Rough figures, taken from calculations and perturbed at random

HfO2 in Pca21, vacancy of Hf next to a vacancy of O
functional: approximate hybrid DFT (HSE06)
remark: v_Hf(-4) may not be converged; v_Hf can rearrange into a lower defect
binding energy (positive if they attract) (v_Hf(-4) + v_O(+2) → v_Hf–v_O(-2)): 3.45 eV